Learned estimates of DFT results for materials that may not exist.

We ran ML-r2SCAN on a largely disordered Tl₃Mg/amorphous HfO₂ gate stack (remark: a learned potential made the glass; this method failed a lab check) and found that its effective work function is 3.63 eV.